Approximate values from a learned model for known or invented materials.

We ran ML-GW (G₀W₀@r²SCAN) on TaPbSbO6 (P312) and found that its estimated band-gap energy is 3.82 eV.